Estimated by a model fitted to DFT

α-Al2O3, F atom at an interstitial site beside Li on the Al site by ML-HSE06 (remark: shallow levels aren't counted) → thermodynamic charge transition level (+1/0) from the valence band 0.72 eV
monoclinic HfO2 in P21/c, V_Hf-Cu_i complex by ML-predicted HSE06 (remark: shallow levels aren't counted) → location of ε(-2/-3) above the valence band edge 3.59 eV
wurtzite GaN, nearest-neighbour configuration of a single Ga interstitial and Be at an interstitial site by ML-estimated HSE06 (remark: shallow levels aren't counted) → thermodynamic +3/+2 level above the valence band 2.51 eV
diamond cubic Si in Fd-3m, Ba_Si-Sb_Si pair by estimated HSE06 (remark: shallow levels aren't counted) → transition level for +2/+1 relative to the VBM 0.06 eV
wurtzite AlN, nearest-neighbor pair of Mo replacing an Al atom and a C atom occupying an Al site by ML-estimated HSE06 (remark: shallow levels aren't counted) → (+4/+3) level measured from the valence band maximum 0.54 eV
alpha-quartz SiO2, Mg in place of one Si atom next to a Be atom at an interstitial site by estimated HSE06 (remark: shallow levels aren't counted) → 0/-1 level, VBM-referenced 6.4 eV
diamond (C), nearest-neighbor pair of an In_C substitution and Au substituting for C by ML-HSE06 (remark: shallow levels aren't counted) → location of ε(+1/0) above the valence band edge 0.62 eV
bulk 2H-WS2, complex of Mg replacing a W atom and Nb replacing a W atom by estimated HSE06 (remark: shallow levels aren't counted) → -2/-3 charge-state transition energy above the VBM 1.34 eV